According to ML-r²SCAN, the (30-2) surface of BeAl4Se7 (P21) has a surface energy of 0.46 J/m². At the ML-r²SCAN level, the (01$\bar{1}$2) surface of Hf$_{4}$C (P$\bar{3}$m1) shows a surface energy of 1.92 J/m².